Estimated by a model fitted to DFT

monoclinic HfO2, In on the Hf site paired with an O_i interstitial / ML-HSE06 / association energy for In_Hf(-1) + O_i(+2) → In_Hf–O_i(+1) 0.93 eV